Estimates for ideal, clean interfaces

Crystal, Method, Remark, Work of separation [J/m²]
Pm-3m TaIr3(100) on P6/mmm LaZn5(0001), ML-predicted r2SCAN+rVV10, -, 4.63
P21/m Ir4Si5(10-1) on P63/mmc Dy(0001), ML-predicted r2SCAN+rVV10, -, 3.86
hexagonal Cd(10-11)/hexagonal InN(11-20), ML-predicted r2SCAN+rVV10, this method failed a lab check: work of separation, 1.5
tetragonal Y2BiO2(001)/cubic Al(110), ML-predicted r2SCAN+rVV10, -, 2.05
hexagonal ZrB2(11-20)/cubic LuRh2(110), ML-predicted r2SCAN+rVV10, -, 4.64
I41/a AgTcO4(001) on I41/a CaZnF4(001), ML-predicted r2SCAN+rVV10, -, 0.79
Sn(100)/IrO2(110) (rutile structure), ML-predicted r2SCAN+rVV10, "this method has passed no lab check, and failed one on pairs that react", 2.16
hexagonal Tb(10-11)/cubic SrF2(111), ML-predicted r2SCAN+rVV10, this method failed a lab check: work of separation, 0.58
cubic NbIr3(100)/cubic GaAs(110), ML-predicted r2SCAN+rVV10, this method failed a lab check: work of separation, 3.09
rhombohedral TeO3(01-12)/orthorhombic ZrO2(100), ML-predicted r2SCAN+rVV10, -, 2.6
Nb(110)/TaSi2(11−21) (C40 structure), ML-predicted r2SCAN+rVV10, "this method has passed no lab check, and failed one on pairs that react", 4.17
orthorhombic IrSi(101)/orthorhombic SrCaGe(001), ML-predicted r2SCAN+rVV10, this method failed a lab check: work of separation, 1.94
hexagonal LiPd(0001)/cubic LaSe(100), ML-predicted r2SCAN+rVV10, -, 2.32
I4/mmm In(101) on P213 PtAl(111), ML-predicted r2SCAN+rVV10, -, 2.54
tetragonal VNi3(001)/monoclinic InNbO4(11-1), ML-predicted r2SCAN+rVV10, this method failed a lab check: work of separation, 2.63
tetragonal TiAl3(001)/cubic Ge(110), ML-predicted r2SCAN+rVV10, this method failed a lab check: work of separation, 2.67